Estimated by a model fitted to DFT

ML-estimated r²SCAN+rVV10 predicts that a film of nickel(110) on tetragonal zirconia(001) (remark: this method failed a lab check: work of separation) has an interface separation energy of 1.8 J/m2.

ML-estimated r²SCAN+rVV10 gives lead(111) on top of polar orthorhombic hafnia-type zirconia(100) (remark: this method failed a lab check: a work of adhesion's change between two substrates) a work of interfacial separation per unit area of 0.4 J/m2.

ML-estimated r²SCAN+rVV10 predicts that a film of monoclinic hafnium oxide (10-1) on cadmium uranate (010) has an interface separation energy of 1.2 J/m2.

ML-estimated r²SCAN+rVV10 gives a film of hexagonal cobalt(0001) on Pd13Te3(100) an interface separation energy of 3.1 J/m2.

ML-estimated r²SCAN+rVV10 gives P42/mnm MgF2(101) on Pnnm InS(010) an interface separation energy of 0.7 J/m2.

ML-estimated r²SCAN+rVV10 gives a film of tantalum diboride (10-12) on IrGe(001) an interface separation energy of 3.7 J/m2.

ML-estimated r²SCAN+rVV10 gives Fd-3m YRh2(110) on C2/c Cu6Sn5(001) an interface separation energy of 3.1 J/m2.

ML-estimated r²SCAN+rVV10 predicts that a film of titanium monoselenide (10-10) on TiRe(110) has an interface separation energy of 3.1 J/m2.

ML-estimated r²SCAN+rVV10 gives a film of nickel carbide (01-12) on tungsten disilicide (110) an interface separation energy of 4.4 J/m2.

ML-estimated r²SCAN+rVV10 gives a film of iridium monosilicide (101) on Bi4Se3(0001) an interface separation energy of 1 J/m2.

ML-estimated r²SCAN+rVV10 gives a film of ferroelectric orthorhombic hafnium oxide (100) on Ca4As2O(001) an interface separation energy of 0.9 J/m2.

ML-estimated r²SCAN+rVV10 gives a film of barium stannate (110) on MgTe2O5(001) an interface separation energy of 0.6 J/m2.